| Formula | Symmetry | Case | Functional | Result |
|---|---|---|---|---|
| monoclinic Rb4AlRhO4F8 | No. 8 | (010) face | ML-r2SCAN+rVV10 | surface energy 0.35 J/m² |
| monoclinic Nb4V3 | No. 8 | - | ML-r2SCAN | plasma frequency 3.53 eV |